Rough figures, taken from calculations and perturbed at random

compound; symmetry; system; method; result
m-hafnium oxide; -; (Zr(Hf)–O(i)) defect complex; approximate DFT-HSE06; (0/+2) transition level above the valence band 1.01 eV
sapphire (alumina); -; (C(O)–Ti(Al)) defect complex; approximate DFT-HSE06; pairing energy (positive = bound) for (C(O)–Ti(Al))^{0} from C(O)^{-1} + Ti(Al)^{+1} 1.31 eV
3C-silicon carbide; -; (V(C)–V(C)) defect complex; approximate DFT-HSE06; pairing energy (positive = bound) for (V(C)–V(C))^{+2} from V(C)^{+1} + V(C)^{+1} 1.05 eV
monoclinic zirconia; -; (Al(Zr)–Sr(Zr)) defect complex; approximate DFT-HSE06; pairing energy (positive = bound) for (Al(Zr)–Sr(Zr))^{-3} from Al(Zr)^{-1} + Sr(Zr)^{-2} 0.33 eV
HfZrO4; Pc; Ti on Hf's site next to Y on Zr's site, an ordered alloy; approximate DFT-HSE06; (−2/−1) double acceptor level above the valence band 4.12 eV
beta-gallium oxide; -; (Li(Ga)–N(O)) defect complex; approximate DFT-HSE06; pairing energy (positive = bound) for neutral pair from neutral constituents 1.85 eV
hexagonal gallium nitride; -; (Cd(Ga)–Mg(Ga)) defect complex; approximate DFT-HSE06; pairing energy (positive = bound) for (Cd(Ga)–Mg(Ga))^{-2} from Cd(Ga)^{-1} + Mg(Ga)^{-1} -0.61 eV